DyPdSb (F-43m) was studied in ML-r2SCAN meta-GGA, where its high-frequency dielectric constant equals 16.0.

Hf12Zn3Ga2Co15Sn8 (R-3m) was studied in ML-r2SCAN meta-GGA, where its bulk modulus K equals 148 GPa.

La3MnFe2B6 (Amm2) was studied in ML-r2SCAN meta-GGA, where its bulk modulus K equals 108 GPa.

Within ML-r2SCAN meta-GGA, a (001) slab of alphaII-VO(PO4) is found to have a γ_surf of 0.21 J/m².

Ca2Dy2SnAsPt2 (R-3) was studied in ML-r2SCAN meta-GGA, where its shear modulus G equals 32.6 GPa.

Within ML-r²SCAN+D3, melt-quenched amorphous Se86Sb9Si5 (remark: a learned potential made the glass) is found to have a ΔE_f of -0.02 eV atom⁻¹.

A (010) slab of HfAl2ZnN4 (Cm) was studied in ML-r²SCAN+rVV10, where its E_vac − E_VBM equals 4.74 eV.

Mg2CuF6 (P-31m) was studied in ML-r²SCAN+U, where its shear modulus G equals 43.7 GPa.